Calculated results with some random noise added

Task: estimate the approximate HSE06 result for the Sc-on-Zr substitution directly beside the O monovacancy in monoclinic ZrO2 (remark: the host may rearrange around Sc_Zr(+1)).
Answer: binding energy for E_F pinned at the host's own trapped hole's level 0.21 eV

Q: What does approximate HSE06 give for the Mg_Ga-P_N complex in wurtzite GaN (P63mc) (remark: Mg_Ga–P_N can rearrange into a lower defect)?
A: The binding energy (attraction positive) for Mg_Ga(-1) + P_N(0) → Mg_Ga–P_N(-1) is 0.02 eV.